Compound & Symmetry & Theory & Result \\
\hline
orthorhombic ZnAg2O4 & No. 70 & ML-r²SCAN & ε_elec from r2SCAN 8.6 \\
tetragonal Cd4RbP3(001) slab & No. 123 & ML-r²SCAN & ionization potential 2.20 eV \\